A fitted model's guesses (not first-principles results)

According to ML-r2SCAN+rVV10, the CuS(0001) (P63/mmc)/CuScS2(11-20) (P3m1) interface (remark: this method failed a lab check) has a work of separation of 0.97 J/m². At the ML-r2SCAN+rVV10 level, the TiSi2(010) (Cmcm)/SrHCl(001) (P4/nmm) interface (remark: this method failed a lab check) shows a work of separation of 0.56 J/m². According to ML-r2SCAN+rVV10, the Au(111) (Fm-3m)/TiGe2(111) (Fddd) interface (remark: this method failed a lab check) has a work of separation of 1.90 J/m². According to ML-r2SCAN+rVV10, P-4m2 Si3Ge(112) [diamond structure (110)] on P-3m1 Sm2O2S(0001), fit 2 (remark: this method failed a lab check) has a work of separation of 1.30 J/m². At the ML-r2SCAN+rVV10 level, the AlTi4N3(0001) (P63/mmc)/OsP2(010) (Pnnm) interface, lattice match 2 (remark: this method failed a lab check) shows a work of separation of 4.27 J/m². At the ML-r2SCAN+rVV10 level, the PrHg(111) (Pm-3m)/CuInSe2(101) (I-42d) interface (remark: this method failed a lab check) shows a work of separation of 1.99 J/m². According to ML-r2SCAN+rVV10, the CuAlTe2(110) (I-42d)/CuBS2(110) (I-42d) interface (remark: this method failed a lab check) has a work of separation of 0.37 J/m². At the ML-r2SCAN+rVV10 level, the Ta2Se(001) (P4/nmm)/HfPdSn(110) (F-43m) interface (remark: this method failed a lab check) shows a work of separation of 0.98 J/m².